Q: What does ML-r2SCAN give for HoOF in Pnma?
A: The valence-band hole effective mass is 2.1 m0.

Q: What does ML-RPBE give for the (011) surface plane of SnGe<sub>3</sub>O<sub>8</sub> in Immm, orthorhombic?
A: The E<sub>ad</sub> of N using RPBE is 2.8 eV.

Q: What does ML-r2SCAN give for a Ca<sub>3</sub>Au/diamond(111) Schottky contact?
A: The interface energy is 3.1 J/m^2.

Task: estimate the ML-r²SCAN with HSE06 band edges result for a La atom occupying a Sr lattice site (LaSr) in monoclinic double perovskite Sr<sub>2</sub>InNbO<sub>6</sub> (remark: further charges may be stable).
Answer: ε(+1/0) − E<sub>v</sub> 4.5 eV